Provenance: each value below was estimated by a machine-learned model emulating the named method, and none was calculated or measured. Some random noise has been added.

Estimated HSE06 hybrid DFT | a chromium atom occupying a germanium lattice site paired with the zinc interstitial (Cr(Ge)–Zn(i)) in zinc-blende SiGe (atomically ordered alloy) | E_bind (> 0 is attractive) for neutral defects | 2.20 eV
At the estimated HSE06 hybrid DFT level, the stepwise interstitial binding energy for a complex of one vacancy and four P on adjoining lattice sites in diamond-cubic germanium (Fd3̄m, cubic) after capturing one B atom in an interstitial position (remark: all defects neutral) is 2.59 eV.
We report the estimated HSE06 hybrid DFT trap binding energy (last interstitial only, all species neutral, positive if trapped) for the Cu_i defect bound to a vacant site bordered by three Te in substitutional positions in diamond cubic Si (Fd-3m) as about 1.7 eV.
Estimated HSE06 hybrid DFT predicts the pairing energy (neutral pair from neutral constituents, positive = bound) for the Cr–W complex (Cr_Si–W_Si) in diamond cubic silicon to be 1.3 eV.
For reference, the estimated HSE06 hybrid DFT trap binding energy (last interstitial only, all species neutral, positive if trapped) for diamond cubic Si (Fd-3m) containing one W atom in an interstitial position attached to a complex of one vacancy and three Bi on adjoining lattice sites is about 1.4 eV.
The attachment energy (one extra neutral interstitial joining a neutral cluster, positive if bound) obtained with estimated HSE06 hybrid DFT for an interstitial Pd atom added to a vacancy with four Ga on neighbouring lattice sites in α-Ge is about 3.00 eV.
